crystal  symmetry  functional  interband imaginary permittivity ε″ at 0.75 eV
intermetallic Sr₃Ru₄Sn₄  I4̄3m  ML-r2SCAN  39
Nd₂SbS  P3̄m1  ML-r²SCAN+rVV10  11
Sc2Cu3Al  Fmmm  ML-r2SCAN  51
Rh₆Ga₅Ge (rhodium gallium germanide)  Cmmm  ML-r2SCAN  21
intermetallic Mg₂Cu₅Zn  Pbam  ML-r2SCAN  17
Ga8NiAu2C2  P4/mmm  ML-r2SCAN  47
Sr₂Cu₂Ge₃ (strontium copper germanide)  Cmcm  ML-r2SCAN  18
LaScNbIr2  I-4m2  ML-r2SCAN  39